formula, space group, case, functional, result
ZnMgS2, P-4m2, (113)-oriented surface, ML-r2SCAN+rVV10, surface energy 0.80 J/m²
GaIn2Pd5, Pbam, -, ML-r²SCAN, plasma frequency 4.40 eV